# Learned estimates of DFT results for known or invented materials

AgCuCdSiS4 (space group No. 82), N substituting for S, growth conditions most conducive to defect formation by ML-r2SCAN with HSE06 band edges (remark: further charges may be stable) => energy of defect formation with the Fermi level at the gap centre 2.6 eV
CoIr2S4 (space group No. 227), antisite Ir on the Co sublattice, growth conditions most conducive to defect formation by ML-r2SCAN with HSE06 band edges (remark: further charges may be stable) => energy of defect formation with the Fermi level at the gap centre 0.9 eV
Rb5SbMo4O16 (space group No. 15), missing Rb atom, growth conditions most conducive to defect formation by ML-r2SCAN with HSE06 band edges (remark: further charges may be stable) => energy of defect formation with the Fermi level at the gap centre 0.6 eV
Cu2BeSnSe4 (space group I-4), Al on Sn's site, in the growth that favours it most by ML-r2SCAN with HSE06 band edges (remark: further charges may be stable) => energy of defect formation with the Fermi level at the gap centre 0.1 eV
Zn3Be2O5 (space group Pmmm), interstitial Zn, in the growth that favours it most by ML-r2SCAN with HSE06 band edges (remark: further charges may be stable) => energy of defect formation with the Fermi level at the gap centre 2.3 eV
SrCuScSe3 (space group No. 11), Al substituting for Sc, growth conditions most conducive to defect formation by ML-r2SCAN with HSE06 band edges (remark: further charges may be stable) => energy of defect formation with the Fermi level at the gap centre 0.5 eV
magnesium gallium selenide (space group No. 12), Cu interstitial by an ML model of the study of a defect (r2SCAN+rVV10, against HSE06's band edges) (remark: further charges may be stable) => E_form (mid-gap Fermi level, growth conditions favoring the defect) 0.4 eV
CaSc2S4 (space group No. 62), antisite Sc on the Ca sublattice, growth conditions most conducive to defect formation by ML-r2SCAN with HSE06 band edges (remark: further charges may be stable) => energy of defect formation with the Fermi level at the gap centre 0.0 eV
SrZnB2O5 (space group No. 2), Na interstitial by an ML model of the study of a defect (r2SCAN, against HSE06's band edges) (remark: further charges may be stable) => E_form (mid-gap Fermi level, growth conditions favoring the defect) 0.9 eV
Cu2SiSeS2 (space group No. 44), antisite Cu on the Si sublattice, growth conditions most conducive to defect formation by ML-r2SCAN with HSE06 band edges (remark: further charges may be stable) => energy of defect formation with the Fermi level at the gap centre 1.2 eV
NbRhSn half-Heusler, H interstitial by an ML model of the study of a defect (r2SCAN+rVV10, against HSE06's band edges) (remark: further charges may be stable) => E_form (mid-gap Fermi level, growth conditions favoring the defect) 1.1 eV
Zn2SnO4 (space group Cmmm), Ni on Sn's site, in the growth that favours it most by ML-r2SCAN with HSE06 band edges (remark: further charges may be stable) => energy of defect formation with the Fermi level at the gap centre 2.0 eV
Li2SiTe3 (space group Cc), V on Si's site, in the growth that favours it most by ML-r2SCAN+rVV10 with HSE06 band edges (remark: further charges may be stable) => energy of defect formation with the Fermi level at the gap centre 0.9 eV
Cu2ZnSiTe2S2 (space group No. 5), Co substituting for Cu by an ML model of the study of a defect (r2SCAN, against HSE06's band edges) (remark: further charges may be stable) => E_form (mid-gap Fermi level, growth conditions favoring the defect) 1.0 eV
TiO2 (space group Pca21), S on O's site, in the growth that favours it most by ML-r2SCAN with HSE06 band edges (remark: further charges may be stable) => energy of defect formation with the Fermi level at the gap centre 1.8 eV
Mg4Te3S (space group No. 31), H interstitial, growth conditions most conducive to defect formation by ML-r2SCAN+rVV10 with HSE06 band edges (remark: further charges may be stable) => energy of defect formation with the Fermi level at the gap centre 1.7 eV
CaBi2O6 (space group No. 162), B interstitial by an ML model of the study of a defect (r2SCAN, against HSE06's band edges, with one trapped carrier's self-interaction removed) (remark: further charges may be stable) => E_form (mid-gap Fermi level, growth conditions favoring the defect) 0.8 eV
scandium tantalate (space group No. 30), N substituting for O, growth conditions most conducive to defect formation by ML-r2SCAN with HSE06 band edges (remark: further charges may be stable) => energy of defect formation with the Fermi level at the gap centre 1.7 eV
lanthanum indate (space group No. 74), N substituting for O, growth conditions most conducive to defect formation by ML-r2SCAN with HSE06 band edges (remark: further charges may be stable) => energy of defect formation with the Fermi level at the gap centre 2.6 eV
LiZnGe3N5 (space group No. 4), C substituting for N by an ML model of the study of a defect (r2SCAN, against HSE06's band edges) (remark: further charges may be stable) => E_form (mid-gap Fermi level, growth conditions favoring the defect) 2.3 eV
Ca2ZnP2 (space group P-1), interstitial P, in the growth that favours it most by ML-r2SCAN with HSE06 band edges (remark: further charges may be stable) => energy of defect formation with the Fermi level at the gap centre 1.5 eV
Sr2Ga2O5 (space group Ima2), interstitial Sr, in the growth that favours it most by ML-r2SCAN with HSE06 band edges (remark: further charges may be stable) => energy of defect formation with the Fermi level at the gap centre 2.8 eV
CaMg3SiN4 (space group I41/a), Mn on Mg's site, in the growth that favours it most by ML-r2SCAN with HSE06 band edges (remark: further charges may be stable) => energy of defect formation with the Fermi level at the gap centre 0.3 eV
chalcopyrite GaAlN2, Mg substituting for Ga, growth conditions most conducive to defect formation by ML-r2SCAN with HSE06 band edges (remark: further charges may be stable) => energy of defect formation with the Fermi level at the gap centre 0.9 eV
In2WO6 (space group No. 41), vanadium substituting for In by an ML model of the study of a defect (r2SCAN, against HSE06's band edges) (remark: further charges may be stable) => E_form (mid-gap Fermi level, growth conditions favoring the defect) -1.0 eV
Mg3RuI8 (space group P2/m), Li on Mg's site by an ML model of the study of a defect (r2SCAN+rVV10, against HSE06's band edges) (remark: further charges may be stable) => E_form (mid-gap Fermi level, growth conditions favoring the defect) -0.6 eV
Cd4TeSe3 (space group No. 25), Ag substituting for Cd by an ML model of the study of a defect (r2SCAN+rVV10, against HSE06's band edges, with one trapped carrier's self-interaction removed) (remark: further charges may be stable) => E_form (mid-gap Fermi level, growth conditions favoring the defect) 0.6 eV
Cu2InGaO4 (space group No. 164), H interstitial, growth conditions most conducive to defect formation by ML-r2SCAN with HSE06 band edges (remark: further charges may be stable) => energy of defect formation with the Fermi level at the gap centre 1.4 eV
lanthanum oxide (space group No. 114), missing O atom, growth conditions most conducive to defect formation by ML-r2SCAN with HSE06 band edges (remark: further charges may be stable) => energy of defect formation with the Fermi level at the gap centre -2.2 eV
Y3In7Ga6O24 (space group No. 214), H interstitial by an ML model of the study of a defect (r2SCAN, against HSE06's band edges) (remark: further charges may be stable) => E_form (mid-gap Fermi level, growth conditions favoring the defect) -0.3 eV
CuNb3O8 (space group No. 14), H interstitial, growth conditions most conducive to defect formation by ML-r2SCAN with HSE06 band edges (remark: further charges may be stable) => energy of defect formation with the Fermi level at the gap centre 1.1 eV
Rb4P2Se9 (space group No. 15), Cl substituting for Se, growth conditions most conducive to defect formation by ML-r2SCAN+rVV10 with HSE06 band edges (remark: further charges may be stable) => energy of defect formation with the Fermi level at the gap centre 1.1 eV